Machine-learned estimates follow: all values approximate what the named method would give, and none is a calculation or measurement. Some random noise has been added.

We report the surrogate r2SCAN segregation energy (negative when the best interface site is more stable than a site inside the semiconductor) for Se at a site normally held by Ge at the Pd (fcc)/Ge(001) interface (remark: an idealized interface) as -2.30 eV.
This section concerns germanium containing a single S interstitial attached to a vacancy with two As on neighbouring lattice sites, whose capture energy (drop in energy on adding one neutral interstitial to the neutral cluster) in surrogate HSE06 is about 2.5 eV.
As for a dopant-vacancy complex of composition CB2V in Ge, the total association energy (energy released when the vacancy and all dopants come together, all species neutral) with surrogate HSE06 comes out at about 0.56 eV.
Here the solute segregation energy (energy with the dopant at its preferred interface site less that with it in the semiconductor) for N at an interstitial site at the interface of Si(110) with an overlayer of SrSi (remark: an idealized interface) is given by surrogate r2SCAN as -3.15 eV.
For the segregation energy (dopant energy at the best interface site minus that inside the semiconductor) for a single B interstitial at the interface between Pb (fcc) and Ge(001) (remark: an idealized interface), the surrogate r2SCAN value is -2.67 eV.
The surrogate r2SCAN+rVV10 result for the relaxed work of separation (impurity left on the energetically preferred surface) of an overlayer of Au(001) on LiYF4(112) (scheelite structure) with B impurities at 6.4e14 cm⁻² at the buried interface (remark: this method failed a lab check: a work of adhesion's change between two substrates) is about 0.57 J/m2.
In the case of Au(001) on MgGa2O4(001) (spinel structure) with 11.6 B atoms per square nanometre trapped beneath the film (remark: not checked against measurements), the relaxed adhesion energy (work per area to split the interface, minimized over which surface keeps the impurity) from surrogate r2SCAN is 0.5 J/m².
For the neutral-state binding energy for vanadium occupying one Sn site with an extra Pd atom between lattice sites as its nearest neighbour in rutile SnO2, the surrogate HSE06 value is 0.7 eV.
The value we adopt for the surrogate HSE06 pair binding energy of the nearest-neighbour pair of Mn at a site normally held by Si and a substitutional O atom in silicon (remark: all defects neutral) is about 1.7 eV.
The value we adopt for the surrogate HSE06 interstitial trapping energy of Ge containing interstitial Li attached to a vacancy decorated with one C on adjacent substitutional sites (remark: all defects neutral) is 2.46 eV.
The surrogate r2SCAN number for the interface segregation energy (referenced to the dopant inside the semiconductor, negative if the best interface site attracts it) of Sc at an interstitial site placed at the VPt2-on-Si(110) interface (remark: an idealized interface) is -3.2 eV.
